Properties predicted by machine learning for real and hypothetical materials.

At the ML-r²SCAN level, FeNi12Ag3 in P4/mmm shows a plasma energy ħω_p of 5.41 eV.
According to ML-r²SCAN, TiBe2Ge2 in Pmmn has a plasma energy ħω_p of 3.27 eV.